Surrogate-model predictions (not simulated directly)

formula & space group & system & theory & remark & result \\
\hline
non-crystalline (Nb$_{0.61}$Ta$_{0.39}$)$_2$O$_5$ & - & - & ML-r²SCAN with HSE06's shift & a learned potential made the glass; this method failed a lab check & predicted E$_g$ (Tauc) 4.24 eV \\
P6$_3$/m Nb$_3$S$_4$(10-10) on I4$_1$/a SrMoO$_4$(001) & - & - & ML-r²SCAN+rVV10 with HSE06 band edges & this method failed a lab check & electron injection barrier 0.64 eV \\
TlLiS$_2$ & Pmna & neutral V$_\text{Tl}$, in the thallium-rich limit & ML-r²SCAN+rVV10 & - & formation energy 2.79 eV \\
Al$_{0.3125}$Ga$_{0.6875}$As$_{0.9375}$P$_{0.0625}$/Sn$_{0.03125}$Ge$_{0.96875}$ heterojunction on a (001) In$_{0.5625}$Al$_{0.4375}$P substrate & - & - & ML-HSE06 + SOC & this method failed a lab check & valence-band offset (Al$_{0.3125}$Ga$_{0.6875}$As$_{0.9375}$P$_{0.0625}$ minus Ge$_{0.96875}$Sn$_{0.03125}$) -0.80 eV \\
GaPd$_6$Ge & P4/mmm & (111) surface & ML-r²SCAN & - & WF 4.61 eV \\
Zr$_{10}$AgP$_6$Pd$_6$ & Cc & - & ML-r²SCAN & - & bulk modulus B$_0$ 155 GPa \\
ThCoCl$_6$ & P-43m & Co diffusion via vacancies, ion charge: 2, path: the easiest & ML-r²SCAN+U+rVV10 on a learned potential's paths & - & migration energy ΔE$_m$ 1.17 eV \\
Bi$_2$AgK$_5$ & R-3m & O$_\text{Bi}$ & ML-DD-RSH-CAM & further charges may be stable & (+/0) level relative to the valence band maximum 1.03 eV \\
BiV$_3$ & P4/nmm & - & ML-r²SCAN & - & ΔE$_f$ 0.00 eV/atom \\
Cmc2$_1$ WP$_2$(010) on Pnma ScAlO$_3$(100) & - & - & ML-r²SCAN+rVV10 with HSE06 band edges & this method failed a lab check & electron injection barrier 2.67 eV \\
non-crystalline Bi-Sr-O (cation ratio Bi:Sr = 95:5) & - & - & ML-r²SCAN+rVV10 & a learned potential made the glass & density ρ 8.14 g/cc \\
PtTl6Se2 & R-3 & (0001) surface & ML-rev-vdW-DF2 & - & surface energy 0.24 J/m^2 \\
Fe$_7$Th$_2$ & P6$_3$/mmc & (10-11) surface & ML-r²SCAN & - & WF 3.39 eV \\
amorphous Ge14Si73Te13 & - & - & ML-HSE06 & a learned potential made the glass & predicted E$_{gap}$ (excl. tail states) 1.76 eV \\
InSrSi$_2$BO$_8$ & P-1 & - & ML-r²SCAN+rVV10 & - & bulk modulus B$_0$ 121 GPa \\
C$_{18}$H$_{42}$N$_4$O$_4$ & P-1 & - & ML-r²SCAN+rVV10 & - & hole effective mass 13.6 m_e \\
non-crystalline Ge-S-Si-Te (24 at.% S, 18 at.% Si and 12 at.% Te, balance Ge) & - & - & ML-r²SCAN+rVV10 & a learned potential made the glass & formation energy -0.06 eV/atom \\
Rh$_5$NiSc$_2$B$_2$ & P4/mbm & - & ML-r²SCAN & - & modulus of rigidity (G) 93 GPa \\
Y$_3$Nd$_2$ & R-3m & - & ML-r²SCAN & 4f levels left out & predicted VBM–CBM gap 0.00 eV \\
PbTiO3/LaAlO3 on KTaO3(001) & - & - & an ML model of a dielectric-dependent hybrid + SOC & this method failed a lab check & conduction-band offset (LaAlO$_3$ minus PbTiO$_3$) 1.82 eV \\
non-crystalline Al-Y-Si-La-O (cation ratio Al:Y:Si:La = 41:27:20:12) & - & - & ML-HSE06 & a learned potential made the glass & predicted energy gap including band tails 5.50 eV \\
C$_5$H$_3$CuIN$_3$S & P2$_1$/c & - & ML-DD-r²SCANH with spin-orbit coupling & - & predicted VBM–CBM gap 2.95 eV \\
P2$_1$/m HfSe$_3$(001) on a Fm-3m PoO$_2$(111) substrate & - & - & ML-r²SCAN+rVV10 with HSE06 band edges & - & valence-band offset (HfSe$_3$ minus PoO$_2$) 0.79 eV \\
amorphous Al6Mg85S9 & - & - & ML-r²SCAN+rVV10 & a learned potential made the glass & formation energy -0.18 eV/atom \\
Al$_4$In$_{16}$Rh$_3$Ru & P3m1 & - & ML-PBEsol & - & electron-phonon resistivity at 300 K 36.0 micro-ohm cm \\
I4$_1$/a BaWO$_4$(001) on a P31c Si$_3$N$_4$(10-10) substrate & - & - & ML-r²SCAN+rVV10 with HSE06 band edges & - & valence-band offset (BaWO$_4$ minus Si$_3$N$_4$) -2.73 eV \\
In$_{0.0625}$Al$_{0.3125}$Ga$_{0.625}$N/Ga$_{0.75}$Al$_{0.25}$N heterojunction on a (0001) AlN substrate & - & - & ML-HSE06 + SOC & this method failed a lab check & valence-band offset (In$_{0.0625}$Al$_{0.3125}$Ga$_{0.625}$N minus Al$_{0.25}$Ga$_{0.75}$N) 0.08 eV \\
Bi$_4$Y$_2$Se$_3$O$_{18}$ & Cmce & - & ML-HSE06, on the structure from r²SCANh & - & electronic contribution to the relative permittivity at the HSE06 level 4.27 \\
Mn$_4$GeIn$_3$ & Im-3m & - & ML-PBEsol & - & modulus of rigidity (G) 52 GPa \\
MoS$_2$ monolayer on a VN(100) electrode & - & - & ML-r²SCAN+rVV10 with HSE06 band edges & this method failed a lab check & electron injection barrier 0.22 eV \\
Al$_2$ScN$_3$ & Cmc2$_1$ & - & ML-r²SCAN & - & modulus of rigidity (G) 83 GPa \\
SrSn3S4 & Pm & - & ML-r²SCAN+rVV10 & - & electron band mass 0.29 m_e \\